Task: estimate the ML-r2SCAN result for Ba3AgSi2 (Cmmm).
Answer: stiffness matrix element C13 22 GPa

Q: What does ML-r2SCAN give for triclinic SrLa4Co2 (P-1)?
A: The stiffness matrix element C13 is 14 GPa.